| compound | symmetry | method | index of refraction n for 589 nm light |
|---|---|---|---|
| C$_{11}$H$_{16}$INO$_{2}$ | P$\bar{1}$ | ML-r²SCAN+rVV10 shifted to the HSE06 gap | 1.79 |
| K5PoBrCl2 | Immm | ML-r²SCAN+rVV10 shifted to the HSE06 gap | 1.82 |